Compound; Space group; System; Method; Remark; Result
NiPt6Sn; P4/mmm; (100) face; ML-RPBE; -; adsorption energy of atomic hydrogen at the GGA-RPBE level -0.38 eV
amorphous Si70B16Al14 oxynitride with 40% N; -; -; ML-r²SCAN; a learned potential made the glass; static relative permittivity 5.83
CuGa2AsS2; I-4m2; point defect O_S, under the most favorable growth conditions for the defect; ML-r²SCAN with HSE06 band edges; further charges may be stable; formation energy ΔE_f with the Fermi level at the center of the bandgap 1.30 eV
In0.3125Al0.6875As0.375P0.625/GaP0.5Sb0.5 on InP(001); -; -; ML-HSE06 + SOC; this method failed a lab check; conduction-band offset (GaP0.5Sb0.5 minus In0.3125Al0.6875As0.375P0.625) 0.15 eV
HfNi2Si2/beryllium telluride (110) Schottky contact; -; -; ML-r²SCAN with HSE06 band edges; this method failed a lab check; electron Schottky barrier 1.82 eV
a-Al2O3 with a crystalline PdY metal gate, with 7 interfacial O atoms per nm²; -; -; ML-r²SCAN; a learned potential made the glass; work of separation with slabs frozen at the interface geometry 3.20 J m⁻²
AgC3O4N; Pbca; -; ML-r²SCAN; -; formation enthalpy -0.33 eV per atom
LaMoBr4Cl2; Cm; (010) surface; an ML model of the study of adsorption in HSE06+D4 (starting from r²SCAN's structures); -; H* adsorption energy ΔE_ads (hybrid DFT, HSE06+D4) 0.70 eV
ordered LaAs0.2P0.8; Immm; -; ML-r²SCAN+rVV10; -; bulk modulus K 76 GPa
ZnGa2SiAs4; I-42m; (103) face; ML-r²SCAN+rVV10; -; surface energy 0.98 J m⁻²
CsErNb6IrPtBr25; P-31c; -; ML-r²SCAN+rVV10; -; G 10.7 GPa
NaFe2Sn9; P6/mmm; -; ML-r²SCAN+rVV10; -; G 25.8 GPa
Pa-3 ZnSe2(110) on Pmc21 InGaN2(010) [wurtzite (10-10)]; -; -; ML-r²SCAN+rVV10 with HSE06 band edges; -; valence-band offset (ZnSe2 minus InGaN2) 0.94 eV
CaHo2Al4Si4SnO19; P3; -; ML-r²SCAN+rVV10; 4f levels left out; estimated energy band gap 4.08 eV
AlHf3N5; Cm; -; ML-r²SCAN; -; r2SCAN-calculated ε_inf 7.14
non-crystalline Nb–Ti–Al–O–N (14 at.% Nb, 13.3 at.% Ti, 6 at.% Al, 58.7 at.% O and 8 at.% N); -; -; ML-r²SCAN+rVV10; a learned potential made the glass; gravimetric density 4.30 g/cm3